Within ML-r²SCAN, Ca3NiGe [Pmmn] is found to have a width of the hyperbolic region of 0.005 eV.